Estimated by a model fitted to DFT

Compound & Functional & Remark & Work of separation [J/m^2] \\
\hline
trigonal platinum diselenide (0001) on a hexagonal ThNi$_2$(0001) substrate & ML-estimated r²SCAN+rVV10 & - & 1.9 \\
cubic tantalum(110) on a cubic scandium monosulfide (100) substrate & ML-estimated r²SCAN+rVV10 & - & 2.27 \\
orthorhombic Ir$_2$Si(001) on a monoclinic strontium metaniobate (010) substrate & ML-estimated r²SCAN+rVV10 & this method failed a lab check: work of separation & 1.51 \\
hexagonal niobium gallium carbide (0001) on a trigonal hafnium disulfide (0001) substrate & ML-estimated r²SCAN+rVV10 & this method failed a lab check: work of separation & 2.23 \\
cubic chromium(110) on a hexagonal magnesium(10$\bar{1}$1) substrate & ML-estimated r²SCAN+rVV10 & - & 2.58 \\
lanthanum indate (100) (orthorhombic perovskite structure)/strontium(001) interface & ML-estimated r²SCAN+rVV10 & this method failed a lab check: a work of adhesion's change between two substrates & 1.84 \\
orthorhombic YGe$_3$(010) on a trigonal neodymium oxyselenide (01$\bar{1}$1) substrate & ML-estimated r²SCAN+rVV10 & this method failed a lab check: work of separation & 1.38 \\
Fm-3m Rh(100) on R3m KNO3(11-20) & ML-estimated r²SCAN+rVV10 & this method failed a lab check: work of separation & 0.77 \\
monoclinic tantalum oxynitride (11$\bar{1}$) on a cubic strontium selenide (100) substrate & ML-estimated r²SCAN+rVV10 & - & 0.62 \\
tetragonal yttrium disilicide (103) on an orthorhombic Cu$_3$Al(001) substrate & ML-estimated r²SCAN+rVV10 & - & 2.09 \\
Fm-3m Ir(110) on P-62m Pd2Ge(10-10) & ML-estimated r²SCAN+rVV10 & - & 4.07 \\
cubic HfRu(100) on a tetragonal Cu$_2$ZnSiTe$_4$(001) substrate & ML-estimated r²SCAN+rVV10 & this method failed a lab check: work of separation & 2.39 \\
R-3m SrCN2(01-12) on Pnma CaZrO3(010) & ML-estimated r²SCAN+rVV10 & - & 1.24 \\
lanthanum indate (010) (orthorhombic perovskite structure)/gold(111) interface & ML-estimated r²SCAN+rVV10 & this method failed a lab check: a work of adhesion's change between two substrates & 1.47 \\
cubic SrPd$_2$(111) on a trigonal gallium arsenate (01$\bar{1}$2) substrate & ML-estimated r²SCAN+rVV10 & this method failed a lab check: work of separation & 1.76 \\
I4/mmm TiAl3(001) on Fm-3m CaSe(100) & ML-estimated r²SCAN+rVV10 & this method failed a lab check: work of separation & 0.79 \\
strontium molybdate (001) (scheelite structure)/cerium(001) interface & ML-estimated r²SCAN+rVV10 & this method failed a lab check: a work of adhesion's change between two substrates & 1.39 \\
tetragonal cobalt distannide (110) on a rhombohedral nickel chloride (0001) substrate & ML-estimated r²SCAN+rVV10 & this method failed a lab check: work of separation & 0.3 \\
cubic zinc chromite (100) on a tetragonal AgLaOS(001) substrate & ML-estimated r²SCAN+rVV10 & - & 1.66 \\
rhombohedral tellurium trioxide (0001) on a tetragonal manganese(II) fluoride (100) substrate & ML-estimated r²SCAN+rVV10 & - & 0.91 \\
cubic aluminum(100) on a hexagonal Ru$_7$B$_3$(10$\bar{1}$0) substrate & ML-estimated r²SCAN+rVV10 & - & 4.45 \\
Cr(110) on Ti2N(110) (anti-rutile structure) & ML-estimated r²SCAN+rVV10 & this method has passed no lab check, and failed one on pairs that react & 3.26 \\
monoclinic magnesium tungstate (010) on an orthorhombic dicalcium silicide (100) substrate & ML-estimated r²SCAN+rVV10 & - & 0.95 \\
cubic TiTc(111) on a cubic nickel disilicide (111) substrate & ML-estimated r²SCAN+rVV10 & - & 4.68 \\
rhombohedral alumina(0001) on a trigonal Li$_2$CeP$_2$(0001) substrate & ML-estimated r²SCAN+rVV10 & - & 1.53 \\
cubic ZrW$_2$(110) on a cubic praseodymium nitride (100) substrate & ML-estimated r²SCAN+rVV10 & this method failed a lab check: work of separation & 2.9 \\
Ga(010) on TiSi2(111) (C49 structure) & ML-estimated r²SCAN+rVV10 & this method has passed no lab check, and failed one on pairs that react & 1.79 \\
I-42d CdSiAs2(110) on Fm-3m LuN(100) & ML-estimated r²SCAN+rVV10 & - & 0.66 \\
rhombohedral PdCoO$_2$(01$\bar{1}$2) on an orthorhombic scandium monosilicide (010) substrate & ML-estimated r²SCAN+rVV10 & - & 2.56 \\
cubic cadmium sulfide (110) on a cubic carbon(110) substrate & ML-estimated r²SCAN+rVV10 & - & 1.14 \\
F-43m CuI(110) on Fm-3m Cs2GeF6(110) & ML-estimated r²SCAN+rVV10 & - & 0.21 \\
Fm-3m Al(110) on Pbcm CaNb2O4(100) & ML-estimated r²SCAN+rVV10 & this method failed a lab check: work of separation & 1.44 \\